{"formula": "HfZr2Ti3N6", "sg": "R-3m", "xc": "ML-r²SCAN", "electrical resistivity at 300 K [uOhm cm]": 27.0}
{"formula": "YPd2Zn2", "sg": "I4/mmm", "xc": "ML-r²SCAN", "electrical resistivity at 300 K [uOhm cm]": 15.3}
{"formula": "GeOsRu", "sg": "P-62m", "xc": "ML-r²SCAN", "electrical resistivity at 300 K [uOhm cm]": 75}
{"formula": "AgCa2Pd2", "sg": "Immm", "xc": "ML-r²SCAN", "electrical resistivity at 300 K [uOhm cm]": 7.1}
{"formula": "BaIr2In2", "sg": "I4/mmm", "xc": "ML-GGA-PBEsol", "electrical resistivity at 300 K [uOhm cm]": 31.3}
{"formula": "CuGa2Li", "sg": "Fm-3m", "xc": "ML-r²SCAN", "electrical resistivity at 300 K [uOhm cm]": 11.9}
{"formula": "Nb5Si3 (pentaniobium trisilicide)", "sg": "I4/mcm", "xc": "ML-r²SCAN", "electrical resistivity at 300 K [uOhm cm]": 32.2}
{"formula": "Sc6Se2Te", "sg": "P21/c", "xc": "ML-r²SCAN", "electrical resistivity at 300 K [uOhm cm]": 203}
{"formula": "Cu5Ge2Mn", "sg": "P4/mmm", "xc": "ML-r²SCAN", "electrical resistivity at 300 K [uOhm cm]": 14.0}
{"formula": "MgZr4P5", "sg": "Imma", "xc": "ML-r²SCAN", "electrical resistivity at 300 K [uOhm cm]": 28.1}
{"formula": "NiPt2Sn3Y3", "sg": "P-62m", "xc": "ML-PBEsol with spin–orbit coupling", "electrical resistivity at 300 K [uOhm cm]": 26.2}
{"formula": "Bi2GeLa", "sg": "Pmma", "xc": "ML-r²SCAN", "electrical resistivity at 300 K [uOhm cm]": 44.6}
{"formula": "Ge2PdYb", "sg": "Cmcm", "xc": "ML-r²SCAN", "electrical resistivity at 300 K [uOhm cm]": 27.2}
{"formula": "BaMnRh", "sg": "P213", "xc": "ML-r²SCAN", "electrical resistivity at 300 K [uOhm cm]": 74}
{"formula": "B36HgTa2Ti11V4", "sg": "P1", "xc": "ML-r²SCAN", "electrical resistivity at 300 K [uOhm cm]": 15.2}
{"formula": "Ag3Ba7", "sg": "P63mc", "xc": "ML-r²SCAN", "electrical resistivity at 300 K [uOhm cm]": 200}
{"formula": "Ag6In10Zr9", "sg": "I4/mcm", "xc": "ML-r²SCAN", "electrical resistivity at 300 K [uOhm cm]": 85}
{"formula": "Ni2CuAl", "sg": "P4/mmm", "xc": "ML-r²SCAN", "electrical resistivity at 300 K [uOhm cm]": 7.9}
{"formula": "Zr4Cu3", "sg": "P6/mmm", "xc": "ML-r²SCAN", "electrical resistivity at 300 K [uOhm cm]": 45.7}
{"formula": "AgGeY", "sg": "P63mc", "xc": "ML-r²SCAN", "electrical resistivity at 300 K [uOhm cm]": 47}
{"formula": "OYb2", "sg": "R-3m", "xc": "ML-GGA-PBEsol", "electrical resistivity at 300 K [uOhm cm]": 23.2}
{"formula": "Lu3Pt", "sg": "Pnma", "xc": "ML-r²SCAN", "electrical resistivity at 300 K [uOhm cm]": 132}
{"formula": "Ga2Pd", "sg": "Pa-3", "xc": "ML-r²SCAN", "electrical resistivity at 300 K [uOhm cm]": 18.9}
{"formula": "Sr3Li5Mg6Au4", "sg": "Fmm2", "xc": "ML-r²SCAN", "electrical resistivity at 300 K [uOhm cm]": 24.8}